| crystal | symmetry | system | functional | remark | result |
|---|---|---|---|---|---|
| (210)-oriented SnSO4 surface | P4_2/m | - | ML-DFT-r2SCAN | - | ionization potential 6.9 eV |
| (010)-oriented AlHf2Si3 surface | Amm2 | - | ML-DFT-r2SCAN | - | surface energy 1.8 J/m² |
| Ca4Cu2Sr9O14 | C2/m | vacant O site | ML-DFT-HSE06 | further charges may be stable | transition level above valence band (0/-1) 3.8 eV |
| V2Y6Ca3Cs4Se19 | P2_1 | - | ML-r2SCAN+rVV10 | - | formation energy -1.8 eV per atom |
| Ga7YSe20 | Cm | neutral vacant Se site, Se-rich | ML-DFT-r2SCAN | - | formation energy 0.6 eV |
| Mo3La2O12 | C2/c | neutral vacant O site, O-rich | ML-DFT-HSE06 | - | formation energy 4.4 eV |
| barium stannate (100) [Pm-3m]/zinc silicon nitride (100) [Pna2_1] | - | - | ML-r2SCAN+rVV10 | this method failed a lab check | work of separation 2.8 J/m² |
| Ti2MgC3 | Immm | - | ML-DFT-r2SCAN | - | shear modulus 117 GPa |
| MgNb2Cu2SnF20 | P-1 | - | ML-DFT-HSE06 | - | predicted band gap 5.0 eV |
| (010)-oriented HgAgCsS2 surface | Cccm | - | ML-r2SCAN+rVV10 | - | ionization potential 3.6 eV |
| Fm-3m Na2Se(110) on R-3m KLuS2(10-11) | - | - | ML-r2SCAN+rVV10 with HSE06 band edges | - | valence offset (film less substrate) 0.2 eV |
| YZn(110) [Pm-3m]/disilicon dinitride oxide (110) [Cmc2_1] | - | - | ML-r2SCAN+rVV10 | this method failed a lab check | work of separation 2.6 J/m² |